Estimates from a network trained on simulations for known or invented materials (not calculations):

Ba2 Mg1 O3 in Immm, no. 71, temperature: 300 K by ML-r²SCAN => isotopically pure lattice thermal conductivity 3.8 W/(m K)
Au1 Ba1 F11 Zn2 in Cmc21, no. 36 by ML-r²SCAN => mean lattice thermal conductivity with one isotope of each element at 300 K by the Boltzmann equation in r2SCAN 1.09 W/(m K)
SrSnTeO6 in P312, at 300 K by ML-r²SCAN => isotopically pure lattice thermal conductivity 8.4 W/(m K)
Ag2 Al1 Ga8 In1 S16 in P-42m, no. 111, temperature: 300 K by ML-r2SCAN+rVV10 => isotopically pure lattice thermal conductivity 2.69 W/(m K)
La1 Na1 O7 Ta2 in Imma, no. 74, temperature: 300 K by ML-r2SCAN+U => isotopically pure lattice thermal conductivity 2.19 W/(m K)
Be2Ge2As3P in C2, temperature: 300 by ML-r²SCAN => mean lattice thermal conductivity with one isotope of each element at 300 K by the Boltzmann equation in r2SCAN 49 W/(m K)
Na2AgPS4 in I-4, at 300 K by ML-r²SCAN => isotopically pure lattice thermal conductivity 0.50 W/(m K)
SrCdSi2BP5 in C2/c by ML-r²SCAN => mean lattice thermal conductivity with one isotope of each element at 300 K by the Boltzmann equation in r2SCAN 2.47 W/(m K)
Ag1 N1 O6 Sr2 in P21/c, no. 14, temperature: 300 K by ML-r²SCAN => isotopically pure lattice thermal conductivity 1.87 W/(m K)
Ba2SnF8 in C2/m, at 300 K by ML-r2SCAN+rVV10 => isotopically pure lattice thermal conductivity 1.53 W/(m K)
Ba2CoN2 in C2/m, at 300 K by ML-r²SCAN => isotopically pure lattice thermal conductivity 2.74 W/(m K)
Ag3 S2 Se2 Ta1 in Cmm2, no. 35 by ML-r2SCAN+rVV10 => mean lattice thermal conductivity with one isotope of each element at 300 K by the Boltzmann equation in r2SCAN 1.44 W/(m K)
Na1 S4 W1 in P2, no. 3, temperature: 300 by ML-r2SCAN+rVV10 => mean lattice thermal conductivity with one isotope of each element at 300 K by the Boltzmann equation in r2SCAN 1.38 W/(m K)
Ge1 O8 Ti3 in P-1, no. 2, temperature: 300 K by ML-r²SCAN => isotopically pure lattice thermal conductivity 4.8 W/(m K)
Cd1 Ge2 N4 Zn1 in I-4, no. 82 by ML-r2SCAN+rVV10 => mean lattice thermal conductivity with one isotope of each element at 300 K by the Boltzmann equation in r2SCAN 35 W/(m K)
As7 Ga1 Ge4 Rb2 in P21/m, no. 11, temperature: 300 by ML-r2SCAN+rVV10 => mean lattice thermal conductivity with one isotope of each element at 300 K by the Boltzmann equation in r2SCAN 2.13 W/(m K)
Co1 K1 S3 Tm1 in Cmcm, no. 63, temperature: 300 K by ML-r2SCAN+rVV10 => isotopically pure lattice thermal conductivity 2.55 W/(m K)
Sr2Cu3O4Br2 in I4/mmm, at 300 K by ML-r²SCAN => isotopically pure lattice thermal conductivity 3.6 W/(m K)
Al3 H1 O5 Rh1 in C2/m, no. 12, temperature: 300 by ML-r²SCAN => mean lattice thermal conductivity with one isotope of each element at 300 K by the Boltzmann equation in r2SCAN 26.1 W/(m K)
Ga2 O8 Sb1 Ta1 in Cmmm, no. 65, temperature: 300 K by ML-r²SCAN => isotopically pure lattice thermal conductivity 13.3 W/(m K)
S8 V4 Zn1 in F-43m, no. 216, temperature: 300 K by ML-r²SCAN => isotopically pure lattice thermal conductivity 10.1 W/(m K)
MgCo2O4 in Fd-3m by ML-r²SCAN => mean lattice thermal conductivity with one isotope of each element at 300 K by the Boltzmann equation in r2SCAN 69 W/(m K)
Ag1 Al3 P2 Te2 in P-4m2, no. 115 by ML-r²SCAN => mean lattice thermal conductivity with one isotope of each element at 300 K by the Boltzmann equation in r2SCAN 3.10 W/(m K)
Hf1 Hg1 S3 in C2221, no. 20, temperature: 300 by ML-r²SCAN => mean lattice thermal conductivity with one isotope of each element at 300 K by the Boltzmann equation in r2SCAN 1.22 W/(m K)
SrGa2HfO6 in R-3, at 300 K by ML-r²SCAN => isotopically pure lattice thermal conductivity 5.2 W/(m K)
ordered Cd0.8Mg0.2Te in R3m, no. 160, temperature: 300 K by ML-r2SCAN+rVV10 => isotopically pure lattice thermal conductivity 4.0 W/(m K)
Mn2 S6 Te1 in C2/m, no. 12, temperature: 300 K by ML-r2SCAN+rVV10 => isotopically pure lattice thermal conductivity 10.4 W/(m K)
S8 Sb2 Si3 Te1 in P1, no. 1 by ML-r2SCAN+rVV10 => mean lattice thermal conductivity with one isotope of each element at 300 K by the Boltzmann equation in r2SCAN 1.02 W/(m K)
ordered Hg0.5Zn0.5S in R3m, no. 160, temperature: 300 by ML-r²SCAN => mean lattice thermal conductivity with one isotope of each element at 300 K by the Boltzmann equation in r2SCAN 1.84 W/(m K)
Al1 Be2 Sb1 Te2 in Cc, no. 9 by ML-r²SCAN => mean lattice thermal conductivity with one isotope of each element at 300 K by the Boltzmann equation in r2SCAN 35 W/(m K)
La2 Ni2 O7 in Fd-3m, no. 227, temperature: 300 K by ML-r2SCAN+U => isotopically pure lattice thermal conductivity 5.3 W/(m K)
Ba1 Cr2 Cu1 O8 in R-3, no. 148, temperature: 300 K by ML-r2SCAN+U => isotopically pure lattice thermal conductivity 2.17 W/(m K)